Machine-learning estimates, not calculations

Q: What does ML-estimated DFT-HSE06 give for a substitutional iodine impurity at the oxygen site adjacent to a substitutional phosphorus impurity at the zinc site in ZnO (remark: shallow levels aren't counted)?
A: The transition level above valence band (+4/+2) is 1.08 eV.

Q: What does ML-DFT-HSE06 give for a substitutional beryllium impurity at the hafnium site adjacent to fluorine in an interstitial position in zircon-type HfSiO4 (remark: shallow levels aren't counted)?
A: The transition level above valence band (+1/0) is 0.73 eV.